Estimates for ideal, clean interfaces

I-42d ZnCN2(110) on Pm-3m ScF3(110) by ML-r2SCAN+rVV10 => W_sep 0.5 J/m^2
hexagonal La(0001)/Zr2Ni(101) stack by ML-r2SCAN+rVV10 => W_sep 2.5 J/m^2
Fd-3m LuRh2(100) on I4/mcm Hf2Si(101) by ML-r2SCAN+rVV10 => W_sep 4.2 J/m^2
Si-ended W5Si3(110) with a Li(110) overlayer by ML-r2SCAN+rVV10 (remark: this method has passed no lab check, and failed one on pairs that react) => W_sep 2.1 J/m^2
RbHoO2(10-11)/Sr3Ti2O7(001) stack by ML-r2SCAN+rVV10 => W_sep 0.5 J/m^2
Sb(01-15)/TmAu(111) stack by ML-r2SCAN+rVV10 => W_sep 2 J/m^2
Rb2SnCl6(100)/ferroelectric orthorhombic ZrO2(100) stack by ML-r2SCAN+rVV10 => W_sep 0.3 J/m^2
R-3m PdCoO2(0001) on Pm-3m YbIn(100) by ML-r2SCAN+rVV10 => W_sep 4.9 J/m^2
Sr3Sn2O7(100)/ZnGeP2(101) stack by ML-r2SCAN+rVV10 => W_sep 0.8 J/m^2
MgH2(100)/Zn2SnO4(001) [spinel (100)] stack by ML-r2SCAN+rVV10 => W_sep 1.8 J/m^2
AcH2(110)/RuIn3(101) stack by ML-r2SCAN+rVV10 (remark: this method failed a lab check: work of separation) => W_sep 1.8 J/m^2
monoclinic MoO2(10-1)/Cu3Sn(100) stack by ML-r2SCAN+rVV10 => W_sep 1.1 J/m^2
P63/mmc AuSn(0001) on Fm-3m La(100) by ML-r2SCAN+rVV10 => W_sep 3.2 J/m^2
I4/mmm Sr2ZnN2(001) on P4/nmm SmSF(001) by ML-r2SCAN+rVV10 => W_sep 1 J/m^2